Surrogate-model predictions

According to ML-predicted r2SCAN+rVV10, Au(100) grown on Ti<sub>3</sub>B<sub>4</sub>(001) has a work of separation of 3.32 J m⁻². According to ML-predicted r2SCAN+rVV10, AlAsO<sub>4</sub>(01-12) grown on ZnO<sub>2</sub>H<sub>2</sub>(001) has a work of separation of 1.75 J m⁻².